{"formula": "AlxGa1−xAs (x = 0.125)/AlAs heterojunction, strained to Ge0.9375Sn0.0625 (001)", "xc": "ML-HSE06 + SOC", "remark": "this method failed a lab check", "E_v(first layer) - E_v(second layer) [eV]": 0.52}